Machine-learning estimates, not calculations

## diamond-cubic elemental silicon [#227], Cr hopping between interstitial positions, +3 charge state
ML-predicted DFT-r2SCAN results
migration barrier: 1.3 eV

## zinc-blende cadmium(II) telluride [#216], In hopping between interstitial positions, +1 charge state
estimated DFT-HSE06 results
migration barrier: 0.85 eV

## bulk 2H-tungsten(IV) selenide [#194], Br hopping between interstitial positions, +1 charge state
ML-estimated DFT-r2SCAN results
migration barrier: 0.92 eV

## fcc aluminium [#225], vacancy-mediated O diffusion on the Al sublattice
estimated DFT-r2SCAN results
migration barrier: 0.78 eV